# Learned estimates of DFT results for possibly hypothetical materials

| formula | functional | remark | Young's modulus E [GPa] |
|---|---|---|---|
| a-W-Ta-Si-P (25 at.% Ta, 13 at.% Si and 8 at.% P, balance W) | ML-r²SCAN | a learned potential made the glass; the modulus is about 15% above a fully relaxed glass's | 219 |
| amorphous Si47N16C17H20 at 2.604 g/cm³ | ML-r2SCAN+rVV10 | a learned potential made the glass | 186 |
| amorphous Ge41As15Te44 | ML-r2SCAN+rVV10 | a learned potential made the glass | 28.7 |
| melt-quenched amorphous Te-Sb-Si (27 at.% Sb and 12 at.% Si, balance Te) | ML-r2SCAN+rVV10 | a learned potential made the glass | 18.8 |
| a-Co-W-Si (36 at.% W and 7 at.% Si, balance Co) | ML-r²SCAN | a learned potential made the glass; the modulus is about 15% above a fully relaxed glass's | 201 |
| amorphous La67C33 at 1.868 g/cm³ | ML-r2SCAN+rVV10 | a learned potential made the glass | 34.3 |
| melt-quenched amorphous LaZrON (27.5 at.% La, 12.3 at.% Zr, 48.7 at.% O and 11.4 at.% N) | ML-r2SCAN+rVV10 | a learned potential made the glass | 87 |
| melt-quenched amorphous SiAlON (21.4 at.% Si, 15.5 at.% Al, 57.5 at.% O and 5.7 at.% N) | ML-r2SCAN+rVV10 | a learned potential made the glass | 103 |
| a-Fe-Mo-Co (25 at.% Mo and 21 at.% Co, balance Fe) | ML-r²SCAN | a learned potential made the glass; the modulus is about 15% above a fully relaxed glass's | 158 |
| melt-quenched amorphous Ge-S-Se-Sr (29 at.% S, 24 at.% Se and 17 at.% Sr, balance Ge) | ML-r2SCAN+rVV10 | a learned potential made the glass | 29.4 |
| melt-quenched amorphous Sb-Se-As (34 at.% Se and 21 at.% As, balance Sb) | ML-r2SCAN+rVV10 | a learned potential made the glass | 25.0 |
| melt-quenched amorphous germanium hafnium titanium bismuth oxide (Ge0.45Hf0.4Ti0.1Bi0.05O1.975) | ML-r2SCAN+rVV10 | a learned potential made the glass | 90 |
| amorphous Hf80Ti13Si7 oxide | ML-r2SCAN+rVV10 | a learned potential made the glass | 140 |
| amorphous Hf49Nb20Zr18Ta13 oxide | ML-r2SCAN+rVV10 | a learned potential made the glass | 124 |
| melt-quenched amorphous B-H-Si-O (29 at.% H, 23 at.% Si and 10 at.% O, balance B, density 2.254 g/cm³) | ML-r2SCAN+rVV10 | a learned potential made the glass | 136 |
| melt-quenched amorphous lead germanium oxide (Pb0.57Ge0.43O1.43) | ML-r2SCAN+rVV10 | a learned potential made the glass | 36.8 |
| amorphous Lu44Mg33B23 oxide | ML-r2SCAN+rVV10 | a learned potential made the glass | 110 |
| amorphous Si72Ca23B5 oxide | ML-r2SCAN+rVV10 | a learned potential made the glass | 63 |
| melt-quenched amorphous ZrHfON (31.1 at.% Zr, 4.2 at.% Hf, 52.3 at.% O and 12.3 at.% N) | ML-r2SCAN+rVV10 | a learned potential made the glass | 148 |
| melt-quenched amorphous zirconium aluminum oxide (Zr0.59Al0.41O1.795) | ML-r2SCAN+rVV10 | a learned potential made the glass | 145 |
| melt-quenched amorphous HfYCaON (27.3 at.% Hf, 10.4 at.% Y, 2.4 at.% Ca, 34.1 at.% O and 25.7 at.% N) | ML-r2SCAN+rVV10 | a learned potential made the glass | 137 |
| amorphous Ta44Ga38Al18 oxide | ML-r2SCAN+rVV10 | a learned potential made the glass | 97 |
| melt-quenched amorphous niobium lanthanum silicon oxide (Nb0.48La0.41Si0.11O2.035) | ML-r2SCAN+rVV10 | a learned potential made the glass | 75 |
| melt-quenched amorphous aluminum silicon lanthanum oxide (Al0.45Si0.44La0.11O1.72) | ML-r2SCAN+rVV10 | a learned potential made the glass | 89 |